Output of a DFT surrogate for possibly hypothetical materials:

BaV4O9 (P4/n); ML-PBE0 (remark: without LO-TO splitting); ω_max(Γ): 1055 cm^-1
HfC (P-6m2, #187); ML-r²SCAN, quasi-harmonic to first order; average linear CTE at room temperature (r2SCAN): 5.2 10⁻⁶/K